Machine-learning estimates, not calculations

ZrIr3(100)/Xe(100) by ML-estimated r2SCAN+rVV10 (remark: this method failed a lab check: work of separation) → interfacial work of separation 0.29 J/m^2
NbRu(110)/TiAl(101) by ML-estimated r2SCAN+rVV10 → interfacial work of separation 4.22 J/m^2
LiTl(110)/TaNi2(001) by ML-estimated r2SCAN+rVV10 → interfacial work of separation 2.64 J/m^2
BaMg2Sb2(0001)/NaHF2(01-12) by ML-estimated r2SCAN+rVV10 → interfacial work of separation 0.62 J/m^2